## ZnO(10-10)–Pt3Zn interface
ML-r²SCAN results
interface energy: 1.33 J/m²

## triclinic CaMgGa2Si2N6 [P1]
ML-r²SCAN results
shear modulus G: 97 GPa

## PbTm2S4 [Pnma], (011) surface
ML-r²SCAN results
remark: 4f levels left out
ionisation energy: 5.77 eV

## hexagonal zirconium [P6_3/mmc], W as a dilute alloying solute
ML-r²SCAN results
solution enthalpy referenced to the pure solute element: 1.41 eV